According to ML-DFT-r2SCAN, amorphous magnesium zinc oxide (Zn/(Mg+Zn) = 0.43) (remark: a learned potential made the glass) has a static dielectric constant of 10.7.

According to ML-DFT-r2SCAN, amorphous indium tin zinc oxide (In0.62Sn0.21Zn0.17O1.52) (remark: a learned potential made the glass) has a static dielectric constant of 15.7.

At the ML-DFT-r2SCAN level, amorphous SiBAlLiOx (Si:B:Al:Li = 60:24:10:6) (remark: a learned potential made the glass) shows a static dielectric constant of 4.16.

According to ML-DFT-r2SCAN, amorphous Cr56Ta44 oxide (remark: a learned potential made the glass) has a static dielectric constant of 15.9.

At the ML-DFT-r2SCAN level, amorphous Ga–N–Se–S (51 at.% Ga, 23 at.% N, 6 at.% Se and 20 at.% S) (remark: a learned potential made the glass) shows a static dielectric constant of 13.0.

At the ML-DFT-r2SCAN level, amorphous Si-Zr-Zn-O-N (cation ratio Si:Zr:Zn = 77:18:5, N/(N+O) = 0.35) (remark: a learned potential made the glass) shows a static dielectric constant of 8.2.

According to ML-DFT-r2SCAN, amorphous silicon hafnium zirconium oxide (Hf/(Si+Hf+Zr) = 0.32, Zr/(Si+Hf+Zr) = 0.28) (remark: a learned potential made the glass) has a static dielectric constant of 11.8.

According to ML-DFT-r2SCAN, amorphous ZrAlHfOx (Zr:Al:Hf = 46:43:11) (remark: a learned potential made the glass) has a static dielectric constant of 16.9.

According to ML-DFT-r2SCAN, amorphous Cr65B35 oxynitride with 30% N (remark: a learned potential made the glass) has a static dielectric constant of 11.8.

According to ML-DFT-r2SCAN, amorphous Si-La-Sr-O-N (cation ratio Si:La:Sr = 77:20:3, N/(N+O) = 0.19) (remark: a learned potential made the glass) has a static dielectric constant of 9.0.

According to ML-DFT-r2SCAN, amorphous AlCaSiOx (Al:Ca:Si = 68:19:13) (remark: a learned potential made the glass) has a static dielectric constant of 8.5.

At the ML-DFT-r2SCAN level, amorphous Y40Al39Si12Hf9 oxide (remark: a learned potential made the glass) shows a static dielectric constant of 12.8.